Surrogate-model predictions

When vacancy-mediated W_Ga (V_Ga partner) [-2] in GaP [F-43m] (zinc-blende) is calculated with surrogate r2SCAN, the long-range migration barrier is 2.45 eV.
When silver migration by the interstitial mechanism in ZnO [P63mc] (wurtzite, charge +2) is calculated with ML-estimated HSE06, the energy barrier for diffusion (excluding formation) is 0.57 eV.
When interstitially diffusing Na with charge +1 in ZrO2 (monoclinic) is calculated with estimated HSE06, the kinetic barrier to long-range diffusion is 2.29 eV.
We ran ML-predicted r2SCAN on Pd on Si moving with a neighbouring V_Si in NiSi2 (fluorite-type) and found that its activation energy for migration is 1.78 eV.